crystal & functional & remark & result \\
\hline
amorphous Mg1O0.86N0.1 on 4H-SiC & ML-r2SCAN with hybrid band edges & a learned potential made the glass; this method failed a lab check & conduction band offset (CBO, Mg1O0.86N0.1 relative to 4H-SiC) -0.8 eV \\
amorphous Mg0.6Ta0.4O1.16N0.29/GaN & ML-r2SCAN with hybrid band edges & a learned potential made the glass; this method failed a lab check & conduction band offset (CBO, Mg0.6Ta0.4O1.16N0.29 relative to GaN) 1.2 eV \\
amorphous Hf0.9Tb0.1O1.95/GaN & ML-r2SCAN with hybrid band edges & a learned potential made the glass; this method failed a lab check; 4f levels left out & conduction band offset (CBO, Hf0.9Tb0.1O1.95 relative to GaN) 1.8 eV \\
amorphous TbO0.6N0.6/GaN & ML-r2SCAN with hybrid band edges & a learned potential made the glass; this method failed a lab check; 4f levels left out & conduction band offset (CBO, Tb1O0.6N0.6 relative to GaN) 0.4 eV \\
amorphous Sc0.7Ge0.3O1.65/1L-MoTe2 & ML-r2SCAN with hybrid band edges & a learned potential made the glass; this method failed a lab check & conduction band offset (CBO, Sc0.7Ge0.3O1.65 relative to MoTe2) 1.6 eV \\
amorphous La0.7Y0.3O1.29N0.14/GaN & ML-r2SCAN with hybrid band edges & a learned potential made the glass; this method failed a lab check & conduction band offset (CBO, La0.7Y0.3O1.29N0.14 relative to GaN) 1.2 eV \\
amorphous Hf0.9Zr0.1O1.71N0.19/4H-SiC & ML-r2SCAN with hybrid band edges & a learned potential made the glass; this method failed a lab check & conduction band offset (CBO, Hf0.9Zr0.1O1.71N0.19 relative to 4H-SiC) 0.6 eV \\
amorphous Be0.5Hf0.5O0.91N0.39/Ge7Sn & ML-r2SCAN with hybrid band edges & a learned potential made the glass; this method failed a lab check & conduction band offset (CBO, Be0.5Hf0.5O0.91N0.39 relative to Ge7Sn) 2.8 eV \\
amorphous Ti0.6Al0.4O1.8/GaN & ML-r2SCAN with hybrid band edges & a learned potential made the glass; this method failed a lab check & conduction band offset (CBO, Ti0.6Al0.4O1.8 relative to GaN) 1.1 eV \\
amorphous MgSe on 3C-SiC & ML-r2SCAN with hybrid band edges & a learned potential made the glass; this method failed a lab check & conduction band offset (CBO, MgSe relative to 3C-SiC) 2.0 eV \\
amorphous Si0.7P0.3O2.15 on SiGe3 & ML-r2SCAN with hybrid band edges & a learned potential made the glass; this method failed a lab check & conduction band offset (CBO, Si0.7P0.3O2.15 relative to SiGe3) 4.0 eV \\
amorphous Ga0.9Mg0.1O1.45/Si & ML-r2SCAN with hybrid band edges & a learned potential made the glass; this method failed a lab check & conduction band offset (CBO, Ga0.9Mg0.1O1.45 relative to Si) -0.4 eV \\
amorphous Ti2In2O7 on 4H-SiC & ML-r2SCAN with hybrid band edges & a learned potential made the glass; this method failed a lab check & conduction band offset (CBO, Ti2In2O7 relative to 4H-SiC) -0.7 eV \\
amorphous Er0.5Si0.5O1.27N0.32/Si3Ge & ML-r2SCAN with hybrid band edges & a learned potential made the glass; this method failed a lab check; 4f levels left out & conduction band offset (CBO, Er0.5Si0.5O1.27N0.32 relative to Si3Ge) 2.2 eV \\
amorphous La0.7Si0.3O1.2N0.3/GaN & ML-r2SCAN with hybrid band edges & a learned potential made the glass; this method failed a lab check & conduction band offset (CBO, La0.7Si0.3O1.2N0.3 relative to GaN) 1.8 eV \\
amorphous Ti0.6Zr0.4O2/GaSb & ML-r2SCAN with hybrid band edges, after melting in r2SCAN & this method failed a lab check & conduction band offset (CBO, Ti0.6Zr0.4O2 relative to GaSb) 1.0 eV \\
amorphous Ca0.7Si0.3O1.22N0.52/4H-SiC & ML-r2SCAN with hybrid band edges & a learned potential made the glass; this method failed a lab check & conduction band offset (CBO, Ca0.7Si0.3O1.22N0.52 relative to 4H-SiC) 0.5 eV \\
amorphous AlSmO3/1L-WS2 & ML-r2SCAN with hybrid band edges & a learned potential made the glass; this method failed a lab check; 4f levels left out & conduction band offset (CBO, AlSmO3 relative to WS2) 2.8 eV \\
amorphous Ta0.6B0.4O2.1 on GaAs & ML-r2SCAN with hybrid band edges & a learned potential made the glass; this method failed a lab check & conduction band offset (CBO, Ta0.6B0.4O2.1 relative to GaAs) 1.3 eV \\
amorphous Mg0.7Ta0.3O1.45/4H-SiC & ML-r2SCAN with hybrid band edges & a learned potential made the glass; this method failed a lab check & conduction band offset (CBO, Mg0.7Ta0.3O1.45 relative to 4H-SiC) 0.5 eV \\
amorphous LuTaO4 on SiGe & ML-r2SCAN with hybrid band edges & a learned potential made the glass; this method failed a lab check & conduction band offset (CBO, LuTaO4 relative to SiGe) 1.7 eV \\
amorphous Sc0.6Mg0.4O1.3/Ge & ML-r2SCAN with hybrid band edges & a learned potential made the glass; this method failed a lab check & conduction band offset (CBO, Sc0.6Mg0.4O1.3 relative to Ge) 2.7 eV \\
amorphous YO0.91N0.39/GaP & ML-r2SCAN with hybrid band edges & a learned potential made the glass; this method failed a lab check & conduction band offset (CBO, Y1O0.91N0.39 relative to GaP) 0.5 eV \\
amorphous La2O3/1L-MoS2 & ML-r2SCAN with hybrid band edges & a learned potential made the glass; this method failed a lab check & conduction band offset (CBO, La2O3 relative to MoS2) 3.7 eV \\